Throughout this document, values are a machine-learned model's estimates of what the named functional would produce, not calculations or measurements. Some random noise has been added.

For the Cl<sub>i</sub>–Ag<sub>Sn</sub> pair in α-tin monoxide, the binding energy for neutral defects (> 0 is attractive) expected from estimated hybrid DFT (HSE06) is about 0.58 eV.
Here the work of separation (relaxed separated slabs minus the joined interface, per unit area, with the impurity on its preferred side) for Pb(111)/V-terminated V₂AlC(0001) (211 MAX structure) with 10.7 fluorine atoms per square nanometre between film and substrate (remark: not checked against measurements) is given by estimated DFT (r2SCAN) as 0.4 J/m².
What does estimated DFT (r2SCAN) give for the bulk-to-interface transfer energy (dopant energy at the best interface site minus that in the semiconductor) of an interstitial tantalum atom at the plane of contact between HfO₂ and Ge(001) (remark: an idealized interface; a learned potential made the glass)? about -6.0 eV.
For reference, the estimated hybrid DFT (HSE06) complex binding energy (energy cost of separating the pair) for neutral defects for the In–B complex (In<sub>La</sub>–B<sub>Al</sub>) in rhombohedral lanthanum aluminum oxide is 0.6 eV.
Estimated r2SCAN+rVV10 predicts the work of adhesion (energy per area to part the interface into relaxed surfaces, leaving the impurity where the energy is lower) for Bi(0001) on CoSi₂(110) (fluorite structure) with hydrogen at a dose of 3.3e14 cm^-2 trapped beneath the film (remark: this method has passed no lab check, and failed one on pairs that react) to be 1.07 J/m².
The estimated hybrid DFT (HSE06) number for the complex binding energy for neutral pair from neutral constituents (> 0 is attractive) of Ag on Ca's site next to interstitial Al in CaF2 (Fm-3m) is 8.3 eV.
Checked the estimated DFT (r2SCAN) best-site segregation energy (interface minus semiconductor interior) for one silver atom in an interstitial position placed at the TiNiGa-on-Ge(110) interface (remark: an idealized interface) and got -1.7 eV.
For a defect pair of a vacancy on the Ga sublattice and S replacing O in monoclinic GaInO4Zn (P2/m, long-range-ordered alloy), we find the estimated hybrid DFT (HSE06) Eb for neutral defects (positive = bound) to be 2.7 eV.
Checked the estimated DFT (r2SCAN) relaxed separation work (lower of the values for leaving the impurity on the film or on the substrate) for the interface between Ag(111) and TaN(001) (rock salt structure) containing hydrogen at an areal density of 13.2 nm^-2 (remark: not checked against measurements) and got 0.97 J/m².
Evaluating the binding energy (positive if they attract) (between neutral defects) for the Al_i–Mg_Ga pair in alpha-GaN with estimated hybrid DFT (HSE06) gives about 4.0 eV.
In estimated hybrid DFT (HSE06), the incremental interstitial binding energy associated with the vacancy-dopant cluster Sb4V in silicon after capturing one iron atom in an interstitial position (remark: all defects neutral) is 1.20 eV.
Using estimated DFT (r2SCAN), we find that the dopant segregation energy (positive if the dopant prefers the semiconductor interior to every interface site) for the N_i defect at the interface between Ni₃Ge and Ge(001) (remark: an idealized interface) is -1.3 eV.
Modelling tin on a host lattice site placed at the Al₀.₆Ti₀.₄O₁.₇-on-Si(001) interface (remark: an idealized interface; a learned potential made the glass) with estimated DFT (r2SCAN), one finds that the bulk-to-interface transfer energy (dopant energy at the best interface site minus that in the semiconductor) is -0.3 eV.
The estimated DFT (r2SCAN) value of the segregation energy per atom (most stable interface position minus a position inside the semiconductor) for the Cu_i defect at the plane of contact between Sc₀.₉Si₀.₁O₁.₅₅ and Ge(001) (remark: an idealized interface; a learned potential made the glass) is -1.2 eV.
Going by estimated hybrid DFT (HSE06), the binding energy (positive if bound) for neutral defects for Te on Se's site next to interstitial S in zinc-blende ZnSe (F-43m) should be 0.80 eV.
Using estimated DFT (r2SCAN), we find that the best-site segregation energy for one aluminum atom in an interstitial position located at the Si(001)/CaO boundary (remark: an idealized interface; a learned potential made the glass) is -0.5 eV.
The estimated hybrid DFT (HSE06) value of the binding energy of the complex (neutral pair from neutral constituents, positive means attraction) for Ga on Si's site next to interstitial Au in zinc-blende SiGe (F-43m, an ordered alloy) is 0.9 eV.
Estimated DFT (r2SCAN) puts the relaxed work of separation (impurity left on the energetically preferred surface) for the Al(111)/TaB(101) (CrB structure) stack with 8.5e14 fluorine atoms per square centimetre between the layers (remark: not checked against measurements) at about 1.7 J/m².
